{"compound": "O6Al2B", "space_group": "P42/mnm", "system": "(211) surface", "method": "ML-r2SCAN", "vacuum work function [eV]": 6.88}
{"compound": "cubic Au(110) covered by monoclinic GdTaO4(001)", "method": "ML-r²SCAN+rVV10", "remark": "this method failed a lab check", "work per unit area to separate the interface into two free surfaces [J/m^2]": 0.88}
{"compound": "Ag2ZnGeS4", "space_group": "I-42m", "method": "ML-r2SCAN", "static relative permittivity": 9.2}
{"compound": "Ca3Al2P4", "space_group": "C2/c", "system": "Mg on Al's site", "method": "ML-HSE06", "remark": "further charges may be stable", "(0/-1) acceptor level above the valence band [eV]": 0.01}
{"compound": "crystalline TaWAl2/ZrO2", "method": "ML-r2SCAN", "remark": "a learned potential made the glass", "rigid work of separation [J/m^2]": 2.90}
{"compound": "F8K2Ni3", "space_group": "#14", "method": "ML-r²SCAN+U", "remark": "without LO-TO splitting", "top zone-centre optical mode [cm⁻¹]": 492}
{"compound": "Nb2PbC", "space_group": "P63/mmc", "method": "ML-r2SCAN", "plasma frequency ω_p [eV]": 5.31}
{"compound": "CN2RaZr2", "space_group": "#164", "system": "(0001) surface plane", "method": "ML-r2SCAN", "vacuum work function [eV]": 2.16}
{"compound": "CsGeS4Yb", "space_group": "#62", "method": "ML-r2SCAN", "hole eff. mass [m_0]": 1.92}
{"compound": "LaSeF", "space_group": "P63/mmc", "system": "Sb on Se's site", "method": "ML-HSE06", "remark": "further charges may be stable", "(+1/0) donor level above the valence band [eV]": 0.99}
{"compound": "N-terminated diamond(100) contacted by Ta5Si3", "method": "ML-r²SCAN with HSE06 band edges", "remark": "this method failed a lab check", "Schottky barrier height for electrons [eV]": 3.38}
{"compound": "melt-quenched amorphous tantalum-indium-antimony (49 at.% Ta, 23 at.% In and 28 at.% Sb)", "method": "ML-r²SCAN+rVV10", "remark": "a learned potential made the glass", "elastic modulus (E) [GPa]": 81}
{"compound": "melt-quenched amorphous zirconium-boron (71 at.% Zr and 29 at.% B)", "method": "ML-r2SCAN", "remark": "a learned potential made the glass", "ΔE_f [eV per atom]": -0.19}
{"compound": "glassy Nb20.9Hf5.1Te3.9O70.1", "method": "ML-r²SCAN+rVV10", "remark": "a learned potential made the glass", "ΔE_f [eV per atom]": -2.79}
{"compound": "Ca5La", "space_group": "#216", "method": "ML-r2SCAN", "estimated VBM–CBM gap [eV]": 0.00}
{"compound": "tin", "space_group": "#141", "system": "dilute Se impurity", "method": "ML-r2SCAN", "solution energy E_sol (elemental solute reference) [eV]": -0.20}
{"compound": "TiSn7O16", "space_group": "Cmmm", "method": "ML-r2SCAN", "E_form [eV per atom]": -2.04}
{"compound": "glassy gallium-germanium-tellurium (24 at.% Ga, 29 at.% Ge and 47 at.% Te)", "method": "ML-r2SCAN", "remark": "a learned potential made the glass", "ε_s": 19.8}
{"compound": "Zr4Mn3V2Pd3Rh4", "space_group": "P4/mmm", "system": "(111) surface", "method": "ML-r2SCAN", "vacuum work function [eV]": 3.92}
{"compound": "SnCrF5", "space_group": "C2/c", "system": "(11-1) surface", "method": "ML-r2SCAN", "ionization potential [eV]": 6.34}
{"compound": "BaF7Mo", "space_group": "#4", "method": "ML-r²SCAN+U and HSE06", "static relative permittivity": 9.5}
{"compound": "GeWY2", "space_group": "#225", "method": "ML-r2SCAN", "plasma frequency ω_p [eV]": 4.35}
{"compound": "Ge2HfO6", "space_group": "#15", "system": "calculated at 300 K", "method": "ML-r2SCAN", "lattice thermal conductivity κ_l in the absence of isotopic disorder [W/(m·K)]": 4.1}
{"compound": "glassy Si35.8Al1.9O38N24.3", "method": "ML-r²SCAN+rVV10", "remark": "a learned potential made the glass", "ΔE_f [eV per atom]": -2.12}
{"compound": "cubic CsBr(100) covered by trigonal CaZn2As2(0001)", "method": "ML-r²SCAN+rVV10", "remark": "this method failed a lab check", "work per unit area to separate the interface into two free surfaces [J/m^2]": 0.36}
{"compound": "Sc4In4Sn2Te7Se7", "space_group": "Pc", "system": "Se on In's site", "method": "ML-HSE06", "remark": "further charges may be stable", "(+1/0) donor level above the valence band [eV]": 0.20}
{"compound": "monolayer WSe2 on Mo(100)", "method": "ML-r²SCAN+rVV10 with HSE06 band edges", "remark": "this method failed a lab check", "Schottky barrier height for electrons [eV]": 0.67}
{"compound": "glassy silicon-arsenic-tellurium-sulfur (7 at.% Si, 21 at.% As, 41 at.% Te and 31 at.% S)", "method": "ML-HSE06", "remark": "a learned potential made the glass", "estimated electronic gap not counting tail states [eV]": 1.73}
{"compound": "YSe2 homobilayer", "method": "ML-r²SCAN+rVV10", "remark": "this method failed a lab check", "energy per unit area required to separate the layers [J/m^2]": 0.349}
{"compound": "glassy Si18.4Ti11.6B4.1O66", "method": "ML-r²SCAN+rVV10", "remark": "a learned potential made the glass", "density (d) [g/cm3]": 2.59}
{"compound": "InSn3Y2", "space_group": "#38", "system": "neutral missing Sn atom (v_Sn), Sn-rich regime", "method": "ML-r2SCAN", "defect formation enthalpy ΔH_f [eV]": 1.10}
{"compound": "Cu6FeRh5", "space_group": "#71", "method": "ML-r2SCAN", "E_form [eV per atom]": 0.00}